These calculated values have been blurred a little, so none is exact

Q: What does approximate HSE06 give for C on O's site next to Ga on Al's site in α-Al2O3?
A: The energy of the +2/0 transition below the conduction band bottom is 5.93 eV.

Task: estimate the approximate HSE06 result for a complex of F on the O sublattice and one Y atom in place of a host Ti atom at nearest-neighbour separation in anatase (TiO2).
Answer: binding energy with the Fermi level at mid-gap 0.33 eV

Task: estimate the approximate HSE06 result for Te on Si's site next to interstitial Cl in silicon.
Answer: complex binding energy for total charge +1 1.35 eV

Q: What does approximate HSE06 give for a complex of one Si atom in place of a host B atom and Si at a site normally held by B at nearest-neighbour separation in c-BN?
A: The binding energy, neutral complex from neutral partners is 2.66 eV.